ML-hybrid DFT (HSE06) predicts that Mg4AsI5 (P2221, No. 17) has a predicted VBM–CBM gap of 3.09 eV.
ML-hybrid DFT (HSE06) predicts that V3AsBr7 (P3m1, No. 156) has a predicted VBM–CBM gap of 1.62 eV.
ML-hybrid DFT (HSE06) gives cesium calcium cadmium bromide (Cs2CaCdBr6) (C2, No. 5) a predicted VBM–CBM gap of 4.49 eV.
ML-hybrid DFT (HSE06) predicts that ZnTa2(P2O7)3 (P21/c, No. 14) has a predicted VBM–CBM gap of 5.15 eV.
ML-HSE06+D3 gives LiLuGeTe4 (I-4, No. 82) a predicted VBM–CBM gap of 1.21 eV.
ML-DD-RSH-CAM with spin-orbit coupling gives Ba7H12I2 (P-6, No. 174) a predicted VBM–CBM gap of 4.97 eV.
ML-hybrid DFT (HSE06) gives tantalum molybdenum oxide (Ta2Mo2O11) (P21212, No. 18) a predicted VBM–CBM gap of 3.50 eV.
ML-hybrid DFT (HSE06) gives CoGa14AlO24 (P1) a predicted VBM–CBM gap of 3.86 eV.